Read every value below as a machine-learned estimate of what the stated method would give, not as a calculation or measurement. Some random noise has been added.

Property: interface segregation energy (lowest-energy interface site minus semiconductor bulk site); system: the PdSi (MnP type)/SiGe(110) interface with interstitial silver (remark: an idealized interface); surrogate r2SCAN meta-GGA value: -2.2 eV.
The value we adopt for the surrogate r2SCAN meta-GGA segregation energy (dopant energy at the best interface site minus that inside the semiconductor) of substitutional selenium at the junction of Cd and Si(100) (remark: an idealized interface) is about -2.21 eV.
The binding energy (positive if they attract) (between neutral defects) that surrogate HSE06 hybrid DFT assigns to interstitial Ag adjacent to substitutional C on the Te site in zincblende zinc telluride is 1.99 eV.
Applied to the W(110)/N-terminated tungsten carbide-type TaN(101̄2) junction incorporating 2.3 atoms/nm² of sulfur (remark: this method has passed no lab check, and failed one on pairs that react), surrogate r2SCAN+rVV10 gives the impurity-modified work of separation as 2.6 J/m2.
Method: surrogate r2SCAN meta-GGA; property: work of separation (relaxed, with the impurity staying on whichever surface gives the lower energy); structure: Pb(001) in contact with TaSi₂(101̄1) across an interface containing a sheet density of 7.2e14 chlorine atoms per cm² (remark: not checked against measurements); value: 0.04 J/m2.
The surrogate HSE06 hybrid DFT result for the pair binding energy for neutral pair from neutral constituents (positive means attraction) of a copper-on-yttrium substitution complexed with an interstitial platinum atom in cubic yttrium oxide is about 5.76 eV.
Using surrogate HSE06 hybrid DFT, we find that the binding energy of the added interstitial for the vacancy-dopant cluster Sb3V in Ge with lithium at an interstitial site attached (remark: all defects neutral) is 0.83 eV.
When a nearest-neighbor Au_i–C_i pair in zirconium(IV) silicate (I41/amd) is treated with surrogate HSE06 hybrid DFT, the binding energy (neutral defects, isolated defects minus complex) is 1.79 eV.
Note that the surrogate r2SCAN meta-GGA interfacial dopant segregation energy for beryllium on a host lattice site at the buried interface of HfSi₂ (C49)-covered SiGe(100) (remark: an idealized interface) is about -1.5 eV.
